Calculated results with some random noise added

approximate HSE06 gives the complex formed by an indium-for-hafnium substitution and a sulfur-for-oxygen substitution (InHf–SO) in monoclinic HfO2 (remark: a level of In_Hf–S_O may be missing) a (3+/1+) CTL above the VBM of 1.73 eV.